Rough figures, taken from calculations and perturbed at random.

The value we adopt for the approximate r2SCAN unrelaxed W_ad of the largely disordered Hf₃Pt–amorphous HfO₂ interface, interfacial oxygen 4.5 nm⁻² (remark: a learned potential made the glass) is about 4.05 J m⁻².
At the approximate r²SCAN+rVV10 level, the work per unit area to rigidly separate the interface for 1L-PtTe₂ contacted by Ag(111) is 1.18 J m⁻².
Based on approximate r2SCAN, the unrelaxed W_ad for crystalline Ta3Ir on amorphous ZrO2 with 7 O/nm² between them (remark: a learned potential made the glass) is estimated at 2.40 J m⁻².
What does approximate r2SCAN give for the unrelaxed W_ad of crystalline Rh3Nb on amorphous ZrO2 with 2 O/nm² between them (remark: a learned potential made the glass)? 3.5 J m⁻².
Approximate r2SCAN unrelaxed W_ad for the crystalline NbTiN₂–amorphous HfSiO₄ interface, interfacial oxygen 4.5 nm⁻² (remark: a learned potential made the glass): 3.2 J m⁻².
Next is the crystalline Ta₃HfN₄–amorphous Al₂O₃ interface, interfacial oxygen 2 nm⁻² (remark: a learned potential made the glass), where approximate r2SCAN puts the unrelaxed W_ad at about 1.42 J m⁻².
Here the work per unit area to rigidly separate the interface for monolayer WSe2 on Hf(10-10) is given by approximate r²SCAN+rVV10 as 1.52 J m⁻².
Using approximate r2SCAN, we find that the unrelaxed W_ad for crystalline HfC on amorphous Al2O3 with 4.5 O/nm² between them (remark: a learned potential made the glass) is 3.6 J m⁻².
